Machine-learning estimates, not calculations

CuAu-type NbIr (110)/marcasite-type nickel diantimonide (010) interface by ML-predicted r2SCAN+rVV10 -> work of separation 2.72 J/m²
Pm-3m BaNbO3(111) on Pm-3m BaZrO3(100) by ML-predicted r2SCAN+rVV10 (remark: this method failed a lab check: work of separation) -> work of separation 1.73 J/m²
P63/mmc Zr2InN(0001) on Imma Ca3GeO(011) by ML-predicted r2SCAN+rVV10 (remark: this method failed a lab check: work of separation) -> work of separation 2.74 J/m²
K(110) on MgGa2O4(001) (spinel structure) by ML-predicted r2SCAN+rVV10 (remark: this method failed a lab check: a work of adhesion's change between two substrates) -> work of separation 0.59 J/m²